Values estimated by a neural network (not calculations):

With ML-DFT-r2SCAN, we obtain for NbBe₂O₃N (Cmcm, No. 63) a V/N of 9.5 Å3/atom. Calculations on Al₂TiCeGe₂ (I-4m2, No. 119) with ML-DFT-r2SCAN yield an ε″ (interband, 2 eV) of 21. Calculations on TiCa₆O₈ (Fm-3m, No. 225) with ML-r2SCAN+U yield a phonon zero-point energy EZP of 60 meV per atom. Calculations on PtNb (Cmcm, No. 63) with ML-DFT-r2SCAN yield a solar absorptance αs (opaque) of 39 %. With ML-DFT-r2SCAN, we obtain for Ir₂OsW (Pmmn, No. 59) a DOS at EF of 0.45 per eV per atom. With ML-DFT-r2SCAN, we obtain for CoCu₂F₆ (Pnnm, No. 58) an energy separation to the next conduction band of the same spin of 0.0 eV. Calculations on Mg2Mn2Co3TcN2 (P4/mmm) with ML-DFT-r2SCAN yield a second-order elastic constant C33 of 259 GPa. With ML-r2SCAN+rVV10 shifted to the HSE06 gap, we obtain for CsSrI3 (R3m) an estimated offset of the absorption onset above the band gap of 0.10 eV. With ML-r2SCAN+rVV10 and r2SCAN, we obtain for Ba3TaAs3O (Pnma) an electron polaron stabilization energy of 31 meV. Calculations on FeYSeO₆ (P-31c, No. 163) (at 300 kelvin) with ML-r2SCAN+U yield a median mean free path of heat carriers of 38 nm. Calculations on Ca₉ZnAs₆O₂₆ (P1, No. 1) with ML-r2SCAN+rVV10 shifted to the HSE06 gap yield a νd of 53. Calculations on C₇H₇OS₄Mo (P-1, No. 2) with ML-r2SCAN+rVV10 yield an E(VB) − E(VB−1) of 0.15 eV. With ML-r2SCAN shifted to the HSE06 gap, we obtain for Ca3Sc4O9 (R3) a RI (long-wavelength limit) of 1.9. Calculations on CaHfZrIr2 (I-4m2) with ML-DFT-r2SCAN yield a K/G of 4.1. Calculations on VAg₂O₂ (P-3m1, No. 164) with ML-r2SCAN+U yield a Debye temp. of 339 K. With ML-DFT-r2SCAN, we obtain for BaMg4Ni9Ge9Te (Amm2) a cohesive energy (E_coh) of 4.0 eV/atom.